Machine-learning estimates, not calculations

[surrogate HSE06] 4H-silicon carbide, Ga on the Si site next to Cl on the Si site (remark: shallow levels aren't counted): E(1+/2+) - E_VBM = 1.25 eV
[ML-estimated HSE06] gallium nitride, Y on the Ga site next to Sn on the Ga site: binding energy Eb (energy released on pairing) for (Sn_Ga–Y_Ga)• from Sn_Ga• + Y_Ga× = -0.03 eV
[ML-estimated HSE06] IGZO in P2/m, Co at an interstitial site next to Mg on the Zn site, an ordered alloy: binding energy Eb (energy released on pairing) for (Mg_Zn–Co_i)• from Mg_Zn× + Co_i• = 0 eV
[estimated HSE06] monoclinic zirconia in P21/c, Y on the Zr site next to In on the Zr site: binding energy Eb (energy released on pairing) for neutral pair from neutral constituents = 1.16 eV
[ML-HSE06] monoclinic HfO2 in P21/c, Fe on Hf's site next to interstitial Mn (remark: shallow levels aren't counted): E_CBM - E(1-/0) = 2.22 eV
[surrogate HSE06] cassiterite (tin dioxide), H at an interstitial site next to W on the Sn site: binding energy Eb (energy released on pairing) for (W_Sn–H_i)• from W_Sn× + H_i• = 0.19 eV
[estimated r2SCAN] GaSb in F-43m, Pt migration by the interstitial mechanism, zinc-blende, charge 0: migration barrier = 0.51 eV
[ML-HSE06] β-Ga2O3 in C2/m, Mg on Ga's site next to interstitial vanadium (V, which isn't a vacancy): binding energy Eb (energy released on pairing) for (Mg_Ga–vanadium_i)× from Mg_Ga′ + vanadium_i• = 0.67 eV
[ML-estimated HSE06] diamond (carbon), O at an interstitial site next to substitutional Be (remark: shallow levels aren't counted): E(2-/1-) - E_VBM = 3.88 eV
[estimated HSE06] bixbyite In2O3 in Ia-3, interstitial H next to interstitial N: binding energy Eb (energy released on pairing) for neutral pair from neutral constituents = 1.82 eV
[estimated HSE06] rhombohedral lanthanum aluminate, Y on the Al site next to Ga on the Al site: binding energy Eb (energy released on pairing) for (Ga_Al–Y_Al)× from Ga_Al× + Y_Al× = 0.03 eV
[ML-predicted HSE06] bixbyite yttrium oxide, N at an interstitial site next to H at an interstitial site: binding energy Eb (energy released on pairing) for (H_i–N_i)′′′′ from H_i′ + N_i′′′ = -0.6 eV
[surrogate HSE06] α-quartz silica, interstitial O next to Sc on the Si site: binding energy Eb (energy released on pairing) for (Sc_Si–O_i)′′′ from Sc_Si′ + O_i′′ = -0.97 eV
[ML-HSE06] aluminum nitride, Si on the Al site next to As on the N site (remark: shallow levels aren't counted): E_CBM - E(1-/1+) = 0.53 eV
[ML-estimated HSE06] A-lanthanum oxide, interstitial O next to Be on the La site: binding energy Eb (energy released on pairing) for (Be_La–O_i)× from Be_La× + O_i× = 0.48 eV
[ML-estimated HSE06] diamond cubic Si in Fd-3m, Zn on Si's site next to interstitial N: binding energy Eb (energy released on pairing) for (Zn_Si–N_i)′ from Zn_Si′ + N_i× = 1.57 eV
[estimated r2SCAN] rock-salt titanium carbide, vacancy-mediated Sc diffusion on the Ti sublattice: migration barrier = 4.62 eV
[ML-estimated HSE06] HZO in Pc, Be at an interstitial site next to W on the Zr site, an ordered alloy: binding energy Eb (energy released on pairing) for neutral pair from neutral constituents = 0.66 eV
[ML-predicted r2SCAN] corundum alumina, Cr_i migration, charge state +2: migration barrier = 3.8 eV
[ML-predicted r2SCAN] garnet YAG, Co_i migration, charge state +1: migration barrier = 0.64 eV
[ML-estimated HSE06] 2H-MoS2 in P63/mmc, Te on S's site next to interstitial Cl: binding energy Eb (energy released on pairing) for Fermi energy at the conduction band edge = 0.08 eV
[surrogate HSE06] wurtzite ZnO in P63mc, Sn on Zn's site next to interstitial F: binding energy Eb (energy released on pairing) for neutral pair from neutral constituents = 2.91 eV
[surrogate HSE06] TiO2 in I41/amd, F migration by the interstitial mechanism, anatase, charge -1: migration barrier = 0.55 eV
[estimated HSE06] zinc selenide, W on the Zn site next to Mg on the Zn site: binding energy Eb (energy released on pairing) for (Mg_Zn–W_Zn)•• from Mg_Zn× + W_Zn•• = 0.08 eV
[ML-estimated HSE06] 2H-WSe2 in P63/mmc, Cl on Se's site next to Hf on W's site: binding energy Eb (energy released on pairing) for (Cl_Se–Hf_W)× from Cl_Se• + Hf_W′ = 1.03 eV
[estimated HSE06] zinc-blende CdTe in F-43m, Ag on Cd's site next to Mo on Cd's site: binding energy Eb (energy released on pairing) for (Ag_Cd–Mo_Cd)′ from Ag_Cd′ + Mo_Cd× = 0.03 eV
[ML-HSE06] hafnon (hafnium silicate), Cu on the Si site next to Al on the Si site (remark: shallow levels aren't counted): E(1+/2+) - E_VBM = 0.04 eV
[ML-predicted HSE06] zinc-blende boron arsenide, Re_i migration, charge state +2: migration barrier = 2.35 eV
[ML-predicted HSE06] germanium, Cl at an interstitial site next to substitutional Sb: binding energy Eb (energy released on pairing) for (Sb_Ge–Cl_i)× from Sb_Ge• + Cl_i× + e⁻ = 0.34 eV
[ML-estimated HSE06] orthorhombic yttrium fluoride, Ba_i migration, charge state +2: migration barrier = 1.69 eV
[surrogate HSE06] zinc telluride, Te vacancy next to Zr on the Zn site: binding energy Eb (energy released on pairing) for (Zr_Zn–V_Te)× from Zr_Zn× + V_Te× = 0.66 eV
[surrogate HSE06] α-quartz germanium dioxide in P3121, Ge vacancy next to I on the O site (remark: shallow levels aren't counted): E(1+/2+) - E_VBM = 1.36 eV